Surrogate-model predictions for materials that may not exist (not calculations).

When Mn on amorphous Al2O3 with 2 O/nm² between them is calculated with ML-r2SCAN meta-GGA (remark: a learned potential made the glass), the unrelaxed work of separation is 2.10 J/m².
When the amorphous HfO2/BiTa interface is calculated with ML-r2SCAN meta-GGA (remark: a learned potential made the glass), the unrelaxed work of separation is 0.27 J/m².
We ran ML-r2SCAN meta-GGA on the amorphous HfO2/crystalline NbZrC2 interface, with 7 interfacial O atoms per nm² (remark: a learned potential made the glass) and found that its unrelaxed work of separation is 2.59 J/m².
We ran ML-r2SCAN meta-GGA on the amorphous Al2O3/CuMo interface, with 4.5 interfacial O atoms per nm² (remark: a learned potential made the glass) and found that its unrelaxed work of separation is 2.14 J/m².
We ran ML-r2SCAN meta-GGA on the amorphous Al2O3/largely disordered Sb3Ag interface, with 4.5 interfacial O atoms per nm² (remark: a learned potential made the glass) and found that its unrelaxed work of separation is 1.97 J/m².
We ran ML-r2SCAN meta-GGA on the amorphous SiO2/Pt3Ru interface (remark: a learned potential made the glass) and found that its unrelaxed work of separation is 0.48 J/m².
When the amorphous HfO2/GaPt interface is calculated with ML-r2SCAN meta-GGA (remark: a learned potential made the glass), the unrelaxed work of separation is 1.25 J/m².
When the amorphous ZrO2/La3Ta interface is calculated with ML-r2SCAN meta-GGA (remark: a learned potential made the glass), the unrelaxed work of separation is 3.74 J/m².